Output of a DFT surrogate for possibly hypothetical materials:

At the ML-r2SCAN+rVV10 with HSE06 band edges level, Be_S in BeS in P3_221, trigonal (remark: further charges may be stable) shows a (0/1−) CTL above the VBM of 3.15 eV.
According to ML-HSE06 + spin-orbit coupling, the interface of In0.9375Ga0.0625As0.5P0.4375Sb0.0625 with InAs1−xPx (x = 0.6875), (001) orientation, at the in-plane lattice constant of GaSb (remark: this method failed a lab check) has an Ec(InAs0.3125P0.6875) - Ec(In0.9375Ga0.0625As0.5P0.4375Sb0.0625) of 0.14 eV.